Estimated by a model fitted to DFT

Calculations on the Ba2MgWO6(110) (Fm-3m)/LiZnN(110) (F-43m) interface with surrogate r2SCAN+rVV10 yield a work of separation of 1.05 J/m².
Calculations on Cmcm Pd3S(111) on Pm-3m ScAl3(100) with surrogate r2SCAN+rVV10 yield a work of separation of 4.29 J/m².
Calculations on the Au(110) (Fm-3m)/LuNbO4(110) (C2/c) interface with surrogate r2SCAN+rVV10 (remark: this method failed a lab check: work of separation) yield a work of separation of 0.85 J/m².
With surrogate r2SCAN+rVV10, we obtain for the Mo2C(101) (Pbcn)/FeSe2(001) (Pnnm) interface (remark: this method failed a lab check: work of separation) a work of separation of 2.82 J/m².
With surrogate r2SCAN+rVV10, we obtain for the Pd3B(001) (Pnma)/KLaO2(10-14) (R-3m) interface (remark: this method failed a lab check: work of separation) a work of separation of 0.84 J/m².
With surrogate r2SCAN+rVV10, we obtain for the Mo-ended MoB2(0001) (rhombohedral MoB2 type)/AgMg(110) interface (remark: this method has passed no lab check, and failed one on pairs that react) a work of separation of 3.07 J/m².
With surrogate r2SCAN+rVV10, we obtain for R-3m B13C2(0001) on P-3m1 Ti2O(01-11) a work of separation of 3.79 J/m².
Calculations on the Ba2ZrO4(001) (I4/mmm)/Li3Sb(100) (Fm-3m) interface with surrogate r2SCAN+rVV10 yield a work of separation of 1.1 J/m².